Machine-learning estimates, not calculations

crystal, theory, remark, work of separation [J m-2]
fcc Ag(110)/zircon-type TaBO₄(100) interface, ML-r2SCAN+rVV10, this method failed a lab check: work of separation, 0.79
Pnma HfSi(210) on Pnma NiSi(011), ML-r2SCAN+rVV10, -, 2.91
half-Heusler TmNiSb(100)/cubic CdSe(100) interface, ML-r2SCAN+rVV10, -, 1.76
bcc W(110)/orthorhombic ScAlO₃(110) interface, ML-r2SCAN+rVV10, this method failed a lab check: work of separation, 1.74
tetragonal FePt(001)/hexagonal Ti₂GaC(0001) interface, ML-r2SCAN+rVV10, -, 5.32
tetragonal ZrAl₃(001)/tetragonal Hf₂Si(211) interface, ML-r2SCAN+rVV10, -, 3.06
I-42m Zr3GeO8(101) on Immm RbO(011), ML-r2SCAN+rVV10, -, 1.29
trigonal SiO₂(01-11)/rhombohedral LiCoO₂(0001) interface, ML-r2SCAN+rVV10, -, 1.3